amorphous 83SnO2–9.9Ga2O3–7Al2O3 (mol%) by ML-r²SCAN+rVV10 (remark: a learned potential made the glass) -> formation energy -1.92 eV/atom
amorphous Sn48N27Ga25 oxide by ML-r²SCAN+rVV10 (remark: a learned potential made the glass) -> formation energy -1.73 eV/atom
amorphous P84Li16 oxide by ML-r²SCAN+rVV10 (remark: a learned potential made the glass) -> formation energy -2.30 eV/atom
amorphous Zr79H21 (ρ = 2.822 g/cm³) by ML-r²SCAN+rVV10 (remark: a learned potential made the glass) -> formation energy 0.02 eV/atom
amorphous Si43C27P30 (ρ = 2.152 g/cm³) by ML-r²SCAN+rVV10 (remark: a learned potential made the glass) -> formation energy 0.24 eV/atom
amorphous 79SrO-14TiO2-7HfO2 (mol%) by ML-r²SCAN+rVV10 (remark: a learned potential made the glass) -> formation energy -3.19 eV/atom
amorphous 61.4HfO2–32.8ZrO2–5.8Ta2O5 (mol%) by ML-r²SCAN+rVV10 (remark: a learned potential made the glass) -> formation energy -3.63 eV/atom
amorphous Ta65Hf21In14 oxide by ML-r²SCAN+rVV10 (remark: a learned potential made the glass) -> formation energy -3.05 eV/atom
amorphous 83.7SnO2–11Nb2O5–5.2Ga2O3 (mol%) by ML-r²SCAN+rVV10 (remark: a learned potential made the glass) -> formation energy -1.98 eV/atom
amorphous B44N34Al22 at 2.998 g/cm³ by ML-r²SCAN+rVV10 (remark: a learned potential made the glass) -> formation energy -0.67 eV/atom
amorphous Fe43B26Ta31 by ML-r2SCAN meta-GGA (remark: a learned potential made the glass) -> formation energy -0.06 eV/atom
amorphous S43Te28Ag29 by ML-r²SCAN+rVV10 (remark: a learned potential made the glass) -> formation energy 0.04 eV/atom
amorphous Mg80Zn20 oxide by ML-r²SCAN+rVV10 (remark: a learned potential made the glass) -> formation energy -2.54 eV/atom
amorphous Na0.42Ca0.31Al0.27O0.563N0.241 by ML-r²SCAN+rVV10 (remark: a learned potential made the glass) -> formation energy -2.10 eV/atom
amorphous N73Ti8Al6Nb13 by ML-r2SCAN meta-GGA (remark: a learned potential made the glass) -> formation energy -0.89 eV/atom
amorphous 51ZnO–26GeO2–23TiO2 (mol%) by ML-r²SCAN+rVV10 (remark: a learned potential made the glass) -> formation energy -2.09 eV/atom